1. triclinic C14H18CuTe4N10O13 [P-1]: ML-r²SCAN+rVV10 effective mass (holes) 21.2 m0